Task: estimate the ML-r²SCAN result for Hf5Si3 on Si(001), with segregated Ti.
Answer: areal energy density of the interface 0.72 J/m^2

Task: estimate the ML-r²SCAN result for NbN on AlSb(001).
Answer: areal energy density of the interface -0.04 J/m^2

Q: What does ML-r²SCAN give for a TiNi3 contact to Ge(001)?
A: The areal energy density of the interface is 1.04 J/m^2.

Q: What does ML-r²SCAN give for a Ti2Ga3 contact to Si(110)?
A: The areal energy density of the interface is 0.67 J/m^2.

Q: What does ML-r²SCAN give for a Nb2AlC contact to InGaAs2(110)?
A: The areal energy density of the interface is 0.42 J/m^2.

Task: estimate the ML-r²SCAN result for YRh2 on BAs(001).
Answer: areal energy density of the interface 0.34 J/m^2

Task: estimate the ML-r²SCAN result for a Hf2Pd contact to 6H-SiC(000-1).
Answer: areal energy density of the interface 1.17 J/m^2

Task: estimate the ML-r²SCAN result for a NbTe2 contact to SiGe(110).
Answer: areal energy density of the interface 0.92 J/m^2

Task: estimate the ML-r²SCAN result for Ti3SiC2 on 3C-SiC(001).
Answer: areal energy density of the interface 0.94 J/m^2

Task: estimate the ML-r²SCAN result for Mo on AlN(0001).
Answer: areal energy density of the interface 2.90 J/m^2

Q: What does ML-r²SCAN give for CoSi2 on AlAs(110)?
A: The areal energy density of the interface is 1.59 J/m^2.

Q: What does ML-r²SCAN give for a VCoSi contact to AlGaN2(0001)?
A: The areal energy density of the interface is 2.30 J/m^2.

Q: What does ML-r²SCAN give for Fe on AlGaN2(10-10)?
A: The areal energy density of the interface is 4.22 J/m^2.

Q: What does ML-r²SCAN give for HfRh3 on AlN(10-10)?
A: The areal energy density of the interface is 2.11 J/m^2.

Task: estimate the ML-r²SCAN result for LaIr5 on Ga2AsSb(110).
Answer: areal energy density of the interface -0.55 J/m^2

Task: estimate the ML-r²SCAN result for a TaPd3 contact to ZnO(0001).
Answer: areal energy density of the interface 0.66 J/m^2

Task: estimate the ML-r²SCAN result for a NbPd3 contact to ZnTe(110).
Answer: areal energy density of the interface 0.72 J/m^2

Task: estimate the ML-r²SCAN result for an Er5Si3 contact to ZnTe(001).
Answer: areal energy density of the interface -0.44 J/m^2

Task: estimate the ML-r²SCAN result for TaAl3 on AlGaAs2(110).
Answer: areal energy density of the interface 1.26 J/m^2

Q: What does ML-r²SCAN give for a Ta2B contact to GaAs(110)?
A: The areal energy density of the interface is 1.38 J/m^2.

Q: What does ML-r²SCAN give for PdSn3 on AlN(0001)?
A: The areal energy density of the interface is 1.76 J/m^2.

Task: estimate the ML-r²SCAN result for a RhBi contact to 3C-SiC(110).
Answer: areal energy density of the interface 1.51 J/m^2

Task: estimate the ML-r²SCAN result for a ZrNi contact to N-terminated diamond(111).
Answer: areal energy density of the interface 3.98 J/m^2

Q: What does ML-r²SCAN give for a Hf2Ni contact to H-terminated diamond(111)?
A: The areal energy density of the interface is 0.82 J/m^2.

Q: What does ML-r²SCAN give for an ErH2 contact to ZnO(000-1)?
A: The areal energy density of the interface is -5.36 J/m^2.

Task: estimate the ML-r²SCAN result for a ScSi contact to InGaP2(110).
Answer: areal energy density of the interface -0.29 J/m^2

Q: What does ML-r²SCAN give for a NbIr contact to Si(111)?
A: The areal energy density of the interface is -0.05 J/m^2.

Task: estimate the ML-r²SCAN result for Pd3Pb on AlGaN2(0001).
Answer: areal energy density of the interface 1.31 J/m^2

Task: estimate the ML-r²SCAN result for a Pt2Si contact to 6H-SiC(000-1).
Answer: areal energy density of the interface 1.35 J/m^2

Task: estimate the ML-r²SCAN result for a Mg2La contact to SiGe(110).
Answer: areal energy density of the interface -0.69 J/m^2

Q: What does ML-r²SCAN give for AuZn on GaAs(001)?
A: The areal energy density of the interface is 0.74 J/m^2.

Task: estimate the ML-r²SCAN result for an YNi3 contact to ZnO(0001).
Answer: areal energy density of the interface -3.40 J/m^2